{"formula": "CaIn5", "sg": "Immm", "xc": "ML-r2SCAN+rVV10", "DOS at EF [per eV per atom]": 0.424}
{"formula": "LiV2Ga6Ru16Ge6Si", "sg": "Fm-3m, cubic", "xc": "ML-r²SCAN", "largest atomic magnetic moment [Bohr magnetons]": 0.69}
{"formula": "Ta3Rh4Ge", "sg": "Pmmm", "xc": "ML-r²SCAN", "imaginary dielectric function ε2 (interband only) at 1.5 eV": 28.6}
{"formula": "Pd3Ag", "sg": "Cmmm", "xc": "ML-r²SCAN", "elastic constant C66 [GPa]": 72.1}
{"formula": "CaCoZn", "sg": "C2/m, monoclinic", "xc": "ML-r²SCAN", "imaginary dielectric function ε2 (interband only) at 1 eV": 27.8}
{"formula": "CaAu2F8", "sg": "Pca21", "xc": "ML-r2SCAN+SOC", "VB spin splitting [meV]": 6.22}
{"formula": "MgAcCuFeO5", "sg": "Cm, monoclinic", "xc": "ML-r²SCAN", "width of the magnon spectrum [meV]": 193}
{"formula": "Mn2NiPd2PtO6", "sg": "P-4, tetragonal", "xc": "ML-r²SCAN", "ferromagnetic stabilization energy relative to the lowest competing magnetic order [meV per magnetic atom]": -19}
{"formula": "TaMoGa", "sg": "Cmcm, orthorhombic", "xc": "ML-r²SCAN", "magnetic moment per atom [μB per atom]": 0.000}
{"formula": "CuZn(OH)3I", "sg": "P21, monoclinic", "xc": "ML-r2SCAN+U+rVV10", "maximum spin moment within an atomic sphere [Bohr magnetons]": 0.68}
{"formula": "Sr8Zn9As6Ru4O22", "sg": "Imm2, orthorhombic", "xc": "ML-r²SCAN", "elastic constant C44 [GPa]": 40.8}
{"formula": "Ta2InAl3", "sg": "P63/mmc", "xc": "ML-r²SCAN", "lowest unscreened intraband plasma energy over electric-field directions [eV]": 2.96}
{"formula": "Na4MoSe5", "sg": "P1", "xc": "ML-HSE06", "predicted band gap with SOC [eV]": 1.00}
{"formula": "Pd5Ge3", "sg": "C2/c", "xc": "ML-r²SCAN", "universal elastic anisotropy index": 0.72}
{"formula": "CuPt2S4", "sg": "P2/m, monoclinic", "case": "temperature: 300 K", "xc": "ML-r²SCAN", "median free path of the heat carriers [nm]": 123}
{"formula": "Al0.25Ga0.75As0.0625Sb0.9375/AlAsSb (Sb content 87.5%) interface, coherently strained to (110)-oriented GaSb", "xc": "ML-HSE06+SOC", "predicted band gap Eg of AlAs0.125Sb0.875 [eV]": 1.52}
{"formula": "B2Se3", "sg": "P1, triclinic", "xc": "ML-r2SCAN+rVV10", "predicted minimum direct band gap [eV]": 2.08}
{"formula": "Pd2Ni3Ir", "sg": "Cmmm, orthorhombic", "xc": "ML-r²SCAN", "unscreened Drude plasma energy [eV]": 5.14}
{"formula": "Pd(001) deposited on Ta-terminated TaN(0001) (tungsten carbide type)", "xc": "ML-r2SCAN+rVV10", "vertical distance across the interface [angstrom]": 2.14}
{"formula": "P-31m BaSb2O6(11-20) on Fm-3m BaSe(100)", "xc": "ML-r2SCAN+rVV10 with HSE06 band edges", "electron barrier from BaSe into BaSb2O6 [eV]": -0.37}
{"formula": "C10H10Fe4NiS4", "sg": "C2/c, monoclinic", "xc": "ML-r2SCAN+rVV10 shifted to the HSE06 gap", "birefringence Δn at 589 nm": 0.79}
{"formula": "SrLaCuGaO5", "sg": "Cm, monoclinic", "xc": "ML-r2SCAN+U", "maximum spin moment within an atomic sphere [Bohr magnetons]": 0.60}
{"formula": "ZnFeP4O12", "sg": "C2/c, monoclinic", "xc": "ML-r2SCAN+U", "Debye temperature TD [K]": 484}
{"formula": "Sr2Au3CuTi4", "sg": "P-4m2, tetragonal", "xc": "ML-r²SCAN", "spectral width of the hyperbolic regime [eV]": 0.000}